Surrogate-model predictions

film of anti-ThCr2Si2-type Gd₂BiO₂(001) on δ-Ni₂Si(001) by ML-r2SCAN+rVV10 → work of separation 2.83 J/m²
film of tetragonal HfH₂(112) on hexagonal Hf(10-10) by ML-r2SCAN+rVV10 → work of separation 3.89 J/m²
Pm-3m TbZn(110) on Fm-3m Co(110) by ML-r2SCAN+rVV10 → work of separation 3.69 J/m²
film of hexagonal Co(10-10) on orthorhombic Ag₃Sn(001) by ML-r2SCAN+rVV10 → work of separation 2.5 J/m²
Pmmn RuB2(001) on Pnma BaBr2(001) by ML-r2SCAN+rVV10 (remark: this method failed a lab check: work of separation) → work of separation 0.88 J/m²
Pbcn MgNb2O6(110) on Fm-3m BaTe(100) by ML-r2SCAN+rVV10 → work of separation 0.77 J/m²
film of L10 NbIr(101) on tetragonal Ba₂SnO₄(001) by ML-r2SCAN+rVV10 (remark: this method failed a lab check: work of separation) → work of separation 1.37 J/m²
P6/mmm LaGa2(10-12) on F-43m CdSe(100) by ML-r2SCAN+rVV10 (remark: this method failed a lab check: work of separation) → work of separation 1.74 J/m²
P63/mmc Dy(10-10) on P6/mmm YSi2(11-20) by ML-r2SCAN+rVV10 → work of separation 2.27 J/m²
film of pyrite CoS₂(100) on monoclinic Sr₂Ru₃O₁₀(10-1) by ML-r2SCAN+rVV10 → work of separation 1.01 J/m²
P63/mmc Tm(0001) on Fm-3m BaSe(100) by ML-r2SCAN+rVV10 (remark: this method failed a lab check: work of separation) → work of separation 0.94 J/m²
FeSi-structured RhSi(001) with a NiAl(110) overlayer by ML-r2SCAN+rVV10 (remark: this method has passed no lab check, and failed one on pairs that react) → work of separation 2.98 J/m²